## I4/mcm SrS2(001) on I4122 CdAs2(110)
ML-r2SCAN+rVV10 with HSE06 band edges results
valence offset (film less substrate): -0.20 eV